Surrogate-model predictions

tetragonal Sr2Nb5O9 (001) with a β-Co (111) overlayer by ML-predicted r2SCAN+rVV10 => interface separation energy 1.92 J/m^2
chalcopyrite AgInTe2 (110) with a cubic FeCo (110) overlayer by ML-predicted r2SCAN+rVV10 (remark: this method failed a lab check: work of separation) => interface separation energy 1.61 J/m^2
palmierite-type Ba3V2O8 (01-12) with a cubic Pd3Sn (110) overlayer by ML-predicted r2SCAN+rVV10 (remark: this method failed a lab check: work of separation) => interface separation energy 0.94 J/m^2
Pm-3m ZrRu(100) on I41/a CaZnF4(001) by ML-predicted r2SCAN+rVV10 (remark: this method failed a lab check: work of separation) => interface separation energy 2.48 J/m^2
Pm-3m AuZn(110) on F-43m ScNiSb(110) by ML-predicted r2SCAN+rVV10 (remark: this method failed a lab check: work of separation) => interface separation energy 2.06 J/m^2
rhombohedral CaPtF6 (01-12) with a trigonal TiS2 (0001) overlayer by ML-predicted r2SCAN+rVV10 => interface separation energy 0.21 J/m^2
Fm-3m ScB12(100) on I41/a AgTcO4(001) by ML-predicted r2SCAN+rVV10 (remark: this method failed a lab check: work of separation) => interface separation energy 2.61 J/m^2
tetragonal Mo2N (101) with a rhombohedral Sb (0001) overlayer by ML-predicted r2SCAN+rVV10 => interface separation energy 2.78 J/m^2